ML estimates

compound; symmetry; system; functional; surface energy [J/m²]
Ba4Sc4Ni2Te5S6; P3m1; (11-20) surface; ML-DFT-r2SCAN; 0.60